Machine-learning estimates for known or invented materials (not simulated directly)

At the ML-r2SCAN+rVV10 level, single-layer ZrS2 in contact with Mo(110) shows an unrelaxed work of separation W_sep of 2.50 J/m2.

At the ML-r2SCAN with HSE06's shift level, amorphous Al36Si35Hf29 oxide (remark: a learned potential made the glass; this method failed a lab check) shows an estimated Tauc gap of 6.04 eV.

According to ML-DFT-r2SCAN, germanium dissolved at low concentration in Mn [P63/mmc] has a solution enthalpy referenced to the pure solute element of -0.55 eV.

According to ML-r2SCAN+rVV10 with HSE06 band edges, Sb(Ge) in GeSe2 [Ibam] (Δμ at the growth limit of lowest defect ΔH_f) (remark: further charges may be stable) has a formation energy with the Fermi level at midgap of 0.92 eV.

At the ML-DFT-r2SCAN level, Li2HfB3Ru [Cmme] shows a shear elastic modulus of 61 GPa.

At the ML-r2SCAN+rVV10 level, As6Na2Si7 [C2/m] shows a bulk modulus K of 34.2 GPa.

According to ML-r2SCAN+rVV10, the tetragonal NbAs(101)/cubic AlAs(111)A interface (remark: this method failed a lab check) has a work of separation W_sep of 1.83 J/m2.

At the ML-DFT-r2SCAN level, v(H) (q = 0) in HLuZr [R3m] (H-rich) shows an E_f of 1.74 eV.

At the ML-r2SCAN+rVV10 level, AgGeLu2Se5 [Cmc21] shows a formation energy per atom of -1.20 eV per atom.

At the ML-r2SCAN+rVV10 level, wurtzite-structured BeO(11−20) with a Zn(0001) overlayer (remark: this method failed a lab check) shows a work of separation W_sep of 0.40 J/m2.

According to ML-r2SCAN+rVV10, SbScSe3 [P2221] (remark: without LO-TO splitting) has a highest-frequency Γ mode without LO–TO splitting of 277 cm-1.

At the ML-r2SCAN+rVV10 level, 2L-CrS3 (remark: this method failed a lab check) shows an ideal work of separation of 0.326 J/m2.

At the ML-r2SCAN+rVV10 level, Au2MgSc(100) surface [Fm-3m] shows a work function φ of 4.38 eV.

According to ML-r2SCAN+U, Li2CdBr4 [P6/mmm] has an electron effective mass m* of 0.42 m_e.

At the ML-r2SCAN+U level, Ni2AlO2(BO3) [Pbam] shows a shear elastic modulus of 100 GPa.

At the ML-r2SCAN+U level, InO5Sc2(101) surface [C2/c] (from the bulk band edges) shows an ionisation energy of 6.56 eV.